These calculated values have been blurred a little, so none is exact.

With exchange and correlation described by approximate DFT-HSE06, the migration barrier (in all three dimensions) for diffusion of interstitial Si in cubic In1 P1 (#216, zinc-blende, charge state +2) is 1.57 eV.
Next is Li migration by the interstitial mechanism in Si2N2O (Cmc21, orthorhombic, charge +1), where approximate DFT-r2SCAN puts the migration barrier (along [0 0 1]) at 0.18 eV.
Within approximate DFT-r2SCAN, the migration barrier (in all three dimensions) for vacancy-mediated Al diffusion on the Ga sublattice in cubic Ga1 P1 (#216, zinc-blende, charge state -3) comes to 1.7 eV.
In this work, the migration barrier (in all three dimensions) for vacancy-mediated B diffusion on the In sublattice in cubic In2 O3 (#206, bixbyite, charge state -3) at the approximate DFT-HSE06 level is about 2.43 eV.
Checked the approximate DFT-HSE06 migration barrier (within the (0 0 1) plane) for diffusion of interstitial Ti in hexagonal C1 Si1 (#186, 4H, charge state +2, unpaired electrons: 2) and got 3.50 eV.
The migration barrier (in all three dimensions) that approximate DFT-r2SCAN assigns to diffusion of interstitial N in cubic As1 Ga1 (#216, zinc-blende, charge state 0, unpaired electrons: 1) is about 1.36 eV.
Approximate DFT-HSE06 predicts the migration barrier (in all three dimensions) for vacancy-mediated Ca diffusion on the Zn sublattice in cubic Se1 Zn1 (#216, zinc-blende, charge state -2) (remark: The r2SCAN search in 128 sites also met a path whose top is at only about 1.3 eV) to be 1.40 eV.
Evaluating the migration barrier (along [0 0 1]) for diffusion of interstitial Mg in orthorhombic Hf1 O2 (#29, polar orthorhombic, charge state +2) with approximate DFT-r2SCAN gives about 2.07 eV.
Entry for diffusion of interstitial Ca in cubic C1 Si1 (#216, 3C, charge state +2): approximate DFT-HSE06 migration barrier (in all three dimensions) = about 1.27 eV.
The approximate DFT-HSE06 functional places the migration barrier (within the (0 0 1) plane) for diffusion of interstitial Ru in rhombohedral F1 O1 Y1 (#166, rhombohedral, charge state +1, unpaired electrons: 1) (remark: The lowest form's or the saddle's largest moves, in the smaller cell and then in HSE06, add up to over 0.8 Å, so HSE06's value is less sure) at about 3.52 eV.
Approximate DFT-r2SCAN | Ga migration by the vacancy mechanism in CoSi2 (Fm-3m, fluorite-type, on Co's site, paired with a vacancy of Co) | migration barrier (in all three dimensions) | 3.82 eV
Estimated migration barrier (within the (0 0 1) plane) for diffusion of interstitial Sb in trigonal La2 O3 (#164, hexagonal, charge state +5) (approximate DFT-HSE06): 2.13 eV.
Density functional theory with approximate DFT-HSE06 puts the migration barrier (in all three dimensions) for vacancy-mediated Si diffusion on the Zn sublattice in cubic Te1 Zn1 (#216, zinc-blende, charge state 0) at 2.05 eV.
Here the migration barrier (in all three dimensions) for diffusion of interstitial Pd in cubic In2 O3 (#206, bixbyite, charge state +2, unpaired electrons: 2) (remark: The lowest form's or the saddle's largest moves, in the smaller cell and then in HSE06, add up to over 0.8 Å, so HSE06's value is less sure; If the spin changes on the way, to 0 unpaired electrons, the barrier in r2SCAN could be as low as 1.35 eV; If the spin changes on the way, to 0 unpaired electrons, the barrier in HSE06 could be as low as 1.25 eV) is given by approximate DFT-HSE06 as about 1.54 eV.
For the migration barrier (in all three dimensions) of diffusion of interstitial Mo in tetragonal O2 Ti1 (#141, anatase, charge state +4) (remark: If the spin changes on the way, to 2 unpaired electrons, the barrier in r2SCAN could be as low as 1.45 eV; If the spin changes on the way, to 2 unpaired electrons, the barrier in HSE06 could be as low as 1.45 eV), approximate DFT-HSE06 yields about 2.52 eV.
